| compound | space group | theory | bulk modulus [GPa] |
|---|---|---|---|
| Zn7Si3O12Te | P-43n, No. 218 | ML-DFT (r2SCAN) | 113 |